Estimates, from a fitted model

# ML-estimated fundamental band gap [eV]; ML-estimated thermal conductivity [W/mK]
NaFeW2O7.92S0.08, 2.19 2.18
Cu₀.₀₃Ag₀.₉₇S, 1.28 0.489
ZnGa0.8Rh1.2O4, 2.40 6.2
Ta₃Br₈, 0.72 1.43
Eu₄S₇, 1.60 1.94
Ca₁₀Si₁₆(Tl₂O₁₇)₃, 4.13 2.51
CsPb₂Cl₀.₇Br₄.₃, 3.74 0.285
KSnAsSe5, 1.60 0.72
CoTaS₄, 0.74 6.8
AlTl₀.₉₅Cu₀.₀₅O₂, 3.28 2.56
Cs6AlSb2.7As0.3, 1.00 0.399
Bi6Rb2SSe11Zn2, 0.96 0.403
Rb₃.₈₄K₀.₁₆GeP₄Se₁₂, 2.02 0.64
Al₀.₂₅₂Y₀.₀₂₈In₀.₀₄Ga₀.₆₈N (space group P6₃mc, No. 186), 3.63 13.1
GaH₅Se₄, 3.14 2.36
Cr₂Ga₂Ir₂O₁₃, 0.91 6.5
La₄DySbS₉ (space group P4₁2₁2, No. 92), 1.96 0.70
Cu₂Sn₀.₃₅Si₀.₆₅S₃, 1.75 1.41
Cu₁.₈Se₀.₂S₀.₈, 1.83 0.98
YAlS₃, 3.26 1.64
NaTlSe₂, 1.52 0.69
Ba₀.₉₄Cd₀.₀₆Se, 3.31 2.28
BaSm₂Se₄ (space group I-43d, No. 220), 2.13 1.12
Na₂Zr₀.₈Ti₀.₂GeO₅, 4.54 2.38
MgS₂, 3.41 4.64
K₂PtSi₂, 0.77 2.31
DyPS₂O₈, 6.44 2.09
Rb₀.₀₁K₀.₉₉Cl, 8.39 5.3
KCeS4, 2.06 1.61
Rb4PtI6, 1.78 0.443
Sr₂P₂Se₃O₂, 2.23 1.32
Sb₂Se₁.₁S₁.₉, 1.35 1.12